Li2HoYTe4 [P3m1] | ML-r2SCAN+rVV10 | conduction-band effective mass 0.53 m_e